These calculated values have been blurred a little, so none is exact

When the C_{Al}-H_{i} associate in sapphire (aluminum(III) oxide) is calculated with approximate DFT-HSE06 (remark: C_Al–H_i(-4) can rearrange into a lower defect; some electrons of C_Al–H_i(-4) may be the host's own; C_Al–H_i(-4) may not be converged; the host may rearrange around C_Al–H_i(-3)), the (4−/3−) CTL above the VBM is 7.51 eV. When substitutional F on the C site paired with substitutional vanadium on the Si site in 4H-carborundum is calculated with approximate DFT-HSE06 (remark: F_C–vanadium_Si(+4) may not be converged), the binding energy Eb for (F_{C}-vanadium_{Si})^4+ from F_{C}^3+ + vanadium_{Si}^+ (isolated defects minus complex) is -0.31 eV. When the Ga_{Zr}-Ta_{Zr} associate in monoclinic zirconium(IV) oxide is calculated with approximate DFT-HSE06, the (−/0) CTL above the VBM is 4.82 eV. We ran approximate DFT-HSE06 on the B_{Si}-H_{i} associate in alpha-quartz silicon(IV) oxide (#154) and found that its (0/+) CTL above the VBM is 0.08 eV. When B on Si's site next to C on Si's site in beta-Si3N4 (P63/m) is calculated with approximate DFT-HSE06, the (−/0) CTL above the VBM is 1.81 eV. We ran approximate DFT-HSE06 on the Sn_{Si}-Vac_{Si} associate in diamond cubic elemental silicon (#227) and found that its binding energy Eb for neutral defects (isolated defects minus complex) is 1.11 eV. We ran approximate DFT-HSE06 on the La_{Hf}-Mg_{Hf} associate in m-hafnium(IV) oxide (remark: the host may rearrange around La_Hf–Mg_Hf(0); the host may rearrange around La_Hf–Mg_Hf(-1)) and found that its (−/0) CTL above the VBM is 1.04 eV. We ran approximate DFT-HSE06 on the N_{O}-Vac_{La} associate in A-lanthanum sesquioxide (remark: the host may rearrange around N_O–v_La(0); the host may rearrange around v_La(0)) and found that its binding energy Eb for neutral defects (isolated defects minus complex) is 3.77 eV. When the Ti_{Hf}-H_{i} associate in ordered Hf0.5Zr0.5O2 (#7) (ordered alloy) is calculated with approximate DFT-HSE06, the binding energy Eb for neutral defects (isolated defects minus complex) is 2.29 eV. We ran approximate DFT-HSE06 on the N_{O}-Vac_{O} associate in tetragonal tin(II) oxide and found that its binding energy Eb for Fermi energy at the valence band edge (isolated defects minus complex) is 0.5 eV. We ran approximate DFT-HSE06 on the O_{Se}-H_{i} associate in 2H-tungsten(IV) selenide and found that its binding energy Eb for (O_{Se}-H_{i})^- from O_{Se}^0 + H_{i}^0 + e⁻ (isolated defects minus complex) is 0.05 eV. We ran approximate DFT-HSE06 on the Zn_{Ga}-Vac_{N} associate in wurtzite gallium mononitride and found that its (0/2+) CTL below the CBM is 1.73 eV. We ran approximate DFT-HSE06 on the Al_{Ti}-Mg_{Ti} associate in rutile titanium(IV) oxide (remark: sensitive to the host's soft mode) and found that its binding energy Eb for (Al_{Ti}-Mg_{Ti})^0 from Al_{Ti}^0 + Mg_{Ti}^0 (isolated defects minus complex) is 0.4 eV. When interstitial P (P_{i}) diffusion in yttrium sesquioxide (#206) (bixbyite, 5+ charge state) is calculated with approximate DFT-r2SCAN (remark: r2SCAN's barrier changed by -0.50 eV from the smaller supercell to the larger, so it may not be converged in the cell's size), the 3D migration barrier is 2.79 eV. We ran approximate DFT-HSE06 on As on Ga's site next to Be on Ga's site in zinc-blende GaAs (F-43m) and found that its binding energy Eb for Fermi energy at the valence band edge (isolated defects minus complex) is 0.85 eV.